Machine-learning estimates, not calculations

Calculations on bcc tantalum(111) deposited on tetragonal silver aluminum selenide (110) with surrogate r2SCAN+rVV10 (remark: this method failed a lab check: work of separation) yield a W_sep of 2.42 J m⁻². Calculations on L10 platinum manganese (001) deposited on cubic zinc gallate (100) with surrogate r2SCAN+rVV10 (remark: this method failed a lab check: work of separation) yield a W_sep of 2.93 J m⁻². With surrogate r2SCAN+rVV10, we obtain for Im-3m Mo(100) on Cmcm CrB(021) a W_sep of 6.46 J m⁻². With surrogate r2SCAN+rVV10, we obtain for the strontium(111)/silica(0001) (quartz type) interface (remark: this method failed a lab check: a work of adhesion's change between two substrates) a W_sep of 0.35 J m⁻². With surrogate r2SCAN+rVV10, we obtain for orthorhombic Ru2Si(001) deposited on bcc niobium(111) a W_sep of 5.29 J m⁻². With surrogate r2SCAN+rVV10, we obtain for orthorhombic SrSn(001) deposited on trigonal Co2AlSi2(11-20) a W_sep of 1.62 J m⁻². Calculations on L12 HfIr3(111) deposited on L12 NbIr3(110) with surrogate r2SCAN+rVV10 yield a W_sep of 5.12 J m⁻². Calculations on hexagonal aluminum diboride (0001) deposited on cubic calcium sulfide (100) with surrogate r2SCAN+rVV10 (remark: this method failed a lab check: work of separation) yield a W_sep of 0.58 J m⁻². Calculations on orthorhombic AlGaN2(010) [wurtzite (10-10)] deposited on trigonal calcium metaantimonate (11-20) with surrogate r2SCAN+rVV10 yield a W_sep of 2.58 J m⁻². Calculations on tetragonal Nb5Ge3(110) deposited on cubic Mo3Ga(100) with surrogate r2SCAN+rVV10 yield a W_sep of 4.67 J m⁻². With surrogate r2SCAN+rVV10, we obtain for cubic zinc gallate (100) deposited on P-AuBr(001) a W_sep of 0.35 J m⁻². With surrogate r2SCAN+rVV10, we obtain for P42/mnm SnO2(100) on Pnma Ca2Si(001) a W_sep of 2.23 J m⁻². Calculations on Fd-3m LaMg2(111) on Pm-3m RuAl(100) with surrogate r2SCAN+rVV10 yield a W_sep of 4.17 J m⁻². With surrogate r2SCAN+rVV10, we obtain for orthorhombic Ru2Si(001) deposited on trigonal zirconium disulfide (0001) (remark: this method failed a lab check: work of separation) a W_sep of 1.27 J m⁻². Calculations on tetragonal Nb4N5(100) deposited on bcc vanadium(100) with surrogate r2SCAN+rVV10 yield a W_sep of 4.81 J m⁻². Calculations on tetragonal Ba3TiS5(001) deposited on orthorhombic potassium aurate (010) with surrogate r2SCAN+rVV10 yield a W_sep of 0.25 J m⁻². Calculations on orthorhombic vanadium monoboride (010) deposited on cubic SrTl(110) with surrogate r2SCAN+rVV10 yield a W_sep of 2.31 J m⁻². With surrogate r2SCAN+rVV10, we obtain for orthorhombic zirconium monosilicide (001) deposited on rhombohedral RbLuO2(10-14) (remark: this method failed a lab check: work of separation) a W_sep of 0.75 J m⁻². Calculations on perovskite SrBiO3(010) deposited on cubic Mg3NF3(100) with surrogate r2SCAN+rVV10 yield a W_sep of 1 J m⁻². With surrogate r2SCAN+rVV10, we obtain for P63/mmc Dy(0001) on Fm-3m Rb2TeCl6(111) (remark: this method failed a lab check: work of separation) a W_sep of 1.79 J m⁻². With surrogate r2SCAN+rVV10, we obtain for P42/mnm IrO2(100) on Cmcm TaB(001) a W_sep of 5 J m⁻². With surrogate r2SCAN+rVV10, we obtain for tetragonal silver pertechnetate (112) deposited on rock-salt magnesium oxide (100) a W_sep of 0.57 J m⁻². With surrogate r2SCAN+rVV10, we obtain for R-3m PtCoO2(11-20) on P-3m1 MgBr2(0001) (remark: this method failed a lab check: work of separation) a W_sep of 0.42 J m⁻². Calculations on monoclinic tantalum triselenide (10-2) deposited on cubic trimolybdenum silicide (100) with surrogate r2SCAN+rVV10 yield a W_sep of 2.17 J m⁻². With surrogate r2SCAN+rVV10, we obtain for β′-TaRu(101) deposited on rhombohedral SnSb2Te4(0001) (remark: this method failed a lab check: work of separation) a W_sep of 1.51 J m⁻². Calculations on Cmcm BaZnOS(011) on P-3m1 La2O3(01-11) with surrogate r2SCAN+rVV10 yield a W_sep of 0.86 J m⁻². With surrogate r2SCAN+rVV10, we obtain for fcc lead(100) deposited on tetragonal Ti3Ge(110) a W_sep of 1.81 J m⁻². With surrogate r2SCAN+rVV10, we obtain for tetragonal pentatungsten trisilicide (110) deposited on C15 NdPt2(110) a W_sep of 3.72 J m⁻². Calculations on antifluorite potassium sulfide (111) deposited on γ-AgI(111)B with surrogate r2SCAN+rVV10 yield a W_sep of 0.52 J m⁻². With surrogate r2SCAN+rVV10, we obtain for hexagonal chromium aluminum carbide (0001) deposited on cubic LaRu2(100) a W_sep of 4 J m⁻². Calculations on rhombohedral neodymium aluminate (10-11) deposited on hexagonal potassium bismuthide (0001) with surrogate r2SCAN+rVV10 yield a W_sep of 0.8 J m⁻². With surrogate r2SCAN+rVV10, we obtain for cubic LaMg2(111) deposited on hexagonal molybdenum disulfide (0001) (remark: this method failed a lab check: work of separation) a W_sep of 1.27 J m⁻².